Output of a DFT surrogate for known or invented materials.

| compound | space group | system | functional | remark | result |
|---|---|---|---|---|---|
| Cu2La2O5 | Pna21 | - | ML-r2SCAN+U | without LO-TO splitting | highest optical phonon frequency at Γ 613 cm^-1 |
| SnBe4Ge2SiAs8 | P-4 | - | ML-r2SCAN+rVV10 | - | bulk modulus K 77 GPa |
| Cu alloyed with As (T = 900 K) | - | - | ML-r2SCAN | - | ΔG_seg at grain boundaries -0.58 eV |
| AlCuSc(1 0 1) | Pnma | - | ML-r2SCAN | - | vacuum work function 3.51 eV |
| AuBa3O4 | C2/c | - | ML-HSE06 | - | formation energy per atom -2.01 eV per atom |
| Cr2Ba3O9 | P63/mmc | - | ML-r2SCAN+U | - | high-frequency dielectric constant ε∞ 3.88 |
| Bi2Ag2InP4SeS12 | P-1 | - | ML-r2SCAN+rVV10 | - | hole effective mass 2.39 m_0 |
| C2/m As2Te3 (001)/P63/mmc MoSe2 (0001) interface | - | - | ML-r2SCAN+rVV10 | this method failed a lab check | work of interfacial separation 0.26 J m-2 |
| interface between Ce (001) and thortveitite-type Y2Si2O7 (111) | - | - | ML-r2SCAN+rVV10 | this method failed a lab check | work of separation (WoS) 1.35 J m-2 |
| SrZn2P2 | I4/mmm | (001) surface | ML-r2SCAN+rVV10 | - | ionization energy 2.07 eV |
| CsMoO6As | Fddd | - | ML-r2SCAN | - | hole effective mass 8.9 m_0 |
| Sr0.5Ca0.5TiO3/KTaO3 heterojunction, coherently strained to (001)-oriented KNbO3 | - | - | an ML model of a dielectric-dependent hybrid + SOC | this method failed a lab check | valence-band offset (Sr0.5Ca0.5TiO3 minus KTaO3) 0.35 eV |
| interface between CuPd (110) and rock salt-type CaO (001) | - | - | ML-r2SCAN+rVV10 | this method failed a lab check | work of separation (WoS) 1.11 J m-2 |
| Al2CuSbO6 | Pnnm | neutral O monovacancy (VO), O-rich | ML-r2SCAN+rVV10 | - | defect formation enthalpy ΔHf 3.69 eV |
| Mg2HgSi3As6(0 0 1) | I-4 | - | ML-r2SCAN | - | ionization energy 5.41 eV |
| Al7FeLa2 | I41md | - | ML-r2SCAN | - | bulk modulus K 77 GPa |